Calculated results with some random noise added

[approximate HSE06] polar orthorhombic HfO2 (space group Pca21), C on O's site next to C on O's site (remark: a level of C_O–C_O may be missing): pair binding energy (C_O(+1) + C_O(+1) → C_O–C_O(+2)) = 5.76 eV
[approximate HSE06] diamond cubic Si (space group Fd-3m), Na at an interstitial site in the first coordination shell of one Au atom in place of a host Si atom: binding energy (positive if they attract) (Au_Si(0) + Na_i(+1) → Au_Si–Na_i(+1)) = -0.05 eV
[approximate HSE06] alpha-quartz SiO2 (space group P3221), Mg_Si-K_i complex (remark: the host may rearrange around Mg_Si–K_i(+1); Mg_Si–K_i(+1) may not be converged): energy of the +1/0 transition above the valence band top = 1.74 eV
[approximate HSE06] zinc-blende GaAs, Se_As-H_i pair: binding energy (positive if they attract) (between neutral defects) = 1.71 eV
[approximate r2SCAN] β-Ga2O3, interstitially diffusing Zr in the +4 charge state (remark: In r2SCAN a form with the displaced host atom further from the guest, or the host further rearranged, lies up to 0.2 eV below the lowest compact form): kinetic barrier to long-range diffusion (along [0 1 0]) = 1.19 eV
[approximate HSE06] Hf0.5Zr0.5O2 in hafnia's polar orthorhombic form, with Hf and Zr in alternate (001) planes, nearest-neighbour pair of C on the O sublattice and W on the Hf sublattice (remark: the host may rearrange around C_O–W_Hf(+6); C_O–W_Hf(+6) may not be converged): +6/0 thermodynamic level below the CBM = 3.16 eV
[approximate HSE06] wurtzite GaN (space group P63mc), complex of a vacant Ga site and an extra, interstitial H atom: fixed-charge binding energy for v_Ga(-2) + H_i(+1) → v_Ga–H_i(-1) = 4.16 eV
[approximate HSE06] α-Al2O3 (space group R-3c), nitrogen in place of one oxygen atom next to a Cu_i interstitial (remark: the host may rearrange around N_O–Cu_i(-2)): thermodynamic 0/-2 level above the valence band = 7.52 eV
[approximate HSE06] cubic BN, Si replacing a B atom paired with a V_N vacancy: transition level below conduction band (+1/0) = 2.43 eV
[approximate HSE06] 2H-WS2 (space group P63/mmc), substitutional Ti on the W sublattice: thermodynamic -1/-2 level above the valence band = 0.87 eV
[approximate HSE06] zircon, ZrSiO4, vacancy on the Si sublattice with the P-on-Si substitution as its nearest neighbour (remark: P_Si–v_Si can rearrange into a lower defect; the host may rearrange around v_Si(-1); v_Si can rearrange into a lower defect): complex binding energy for total charge 0 = -0.01 eV
[approximate r2SCAN] Y3Al5O12 (space group Ia-3d), vacancy-mediated C diffusion, garnet, on O's site, paired with a vacancy of O, charge 0: migration energy (in all three dimensions) = 2.89 eV